A fitted model's guesses for possibly hypothetical materials (not simulated directly):

ML-r²SCAN predicts that ordered Hf2.75Ti0.25N4 (space group P-4, no. 81) has a hole mass of 1.03 m_e.

ML-r²SCAN gives magnesium indium gallium phosphide (Mg3In3Ga9P14) (space group C2/m, no. 12) a hole mass of 0.68 m_e.

ML-r2SCAN+rVV10 predicts that C7O9F2LaN (space group C2/m) has a hole mass of 5.3 m_e.

ML-r2SCAN+U predicts that LaHfV2O6 (space group P1) has a hole mass of 9.6 m_e.

ML-r2SCAN+U predicts that calcium manganese tungsten oxide (CaMn2WO6) (space group P21/c, no. 14) has a hole mass of 7.0 m_e.

ML-r²SCAN gives Sn2SiO6 (space group C2/c, no. 15) a hole mass of 4.1 m_e.

ML-r2SCAN+rVV10 predicts that Mg2TiS4 (space group P-43m) has a hole mass of 1.80 m_e.

ML-r²SCAN predicts that Y3BSe6 (space group Cmc21, no. 36) has a hole mass of 0.77 m_e.

ML-r2SCAN+rVV10 predicts that barium yttrium aluminum sulfide (Ba2YAlS5) (space group Cmc21, no. 36) has a hole mass of 1.49 m_e.

ML-r2SCAN+rVV10 predicts that calcium hafnium selenide (Ca2HfSe4) (space group Pbam, no. 55) has a hole mass of 0.66 m_e.

ML-r²SCAN gives Ca4BiO(AsO4)3 (space group P21/m, no. 11) a hole mass of 4.0 m_e.

ML-r2SCAN+rVV10 predicts that C15H11BrO4S (space group P-1, no. 2) has a hole mass of 8.7 m_e.